Surrogate-model predictions for real and hypothetical materials:

When NbAuS$_{3}$ (space group Cmcm) is calculated with ML-r2SCAN (remark: probably metallic, and in good metals electrons carry most of the heat), the minimum lattice thermal conductivity κ$_{min}$ is 0.780 W/mK.
When Sn$_{13}$Co$_{8}$ZrMg$_{3}$ (space group R$\bar{3}$m) is calculated with ML-r2SCAN (remark: probably metallic, and in good metals electrons carry most of the heat), the minimum lattice thermal conductivity κ$_{min}$ is 0.757 W/mK.
We ran ML-r2SCAN on MoTiSe$_{2}$S$_{2}$ (space group P3m1) (remark: probably metallic, and in good metals electrons carry most of the heat) and found that its minimum lattice thermal conductivity κ$_{min}$ is 0.664 W/mK.
When V$_{4}$RhHf (space group F$\bar{4}$3m) is calculated with ML-r2SCAN (remark: probably metallic, and in good metals electrons carry most of the heat), the minimum lattice thermal conductivity κ$_{min}$ is 1.01 W/mK.
When In$_{2}$RhY (space group Cmcm) is calculated with ML-r2SCAN (remark: probably metallic, and in good metals electrons carry most of the heat), the minimum lattice thermal conductivity κ$_{min}$ is 0.574 W/mK.
We ran ML-r2SCAN+rVV10 on Be$_{5}$BaTe$_{6}$ (space group C2/m) and found that its minimum lattice thermal conductivity κ$_{min}$ is 0.500 W/mK.
We ran ML-r2SCAN on AuSrTeO$_{6}$ (space group C2) and found that its minimum lattice thermal conductivity κ$_{min}$ is 0.91 W/mK.
When Au$_{3}$PS$_{3}$ (space group P$\bar{3}$c1) is calculated with ML-r2SCAN, the minimum lattice thermal conductivity κ$_{min}$ is 0.333 W/mK.
When Bi$_{3}$Ni$_{4}$Ca (space group P4/mmm) is calculated with ML-r2SCAN (remark: probably metallic, and in good metals electrons carry most of the heat), the minimum lattice thermal conductivity κ$_{min}$ is 0.484 W/mK.
We ran ML-r2SCAN+rVV10 on SmKTe$_{2}$ (space group R$\bar{3}$m) and found that its minimum lattice thermal conductivity κ$_{min}$ is 0.370 W/mK.
We ran ML-r2SCAN on Sr$_{2}$Ag$_{2}$TeIrO$_{12}$ (space group P$\bar{1}$) and found that its minimum lattice thermal conductivity κ$_{min}$ is 0.93 W/mK.
When Ga$_{7}$Ag$_{2}$Y$_{3}$ (space group Cmmm) is calculated with ML-r2SCAN (remark: probably metallic, and in good metals electrons carry most of the heat), the minimum lattice thermal conductivity κ$_{min}$ is 0.725 W/mK.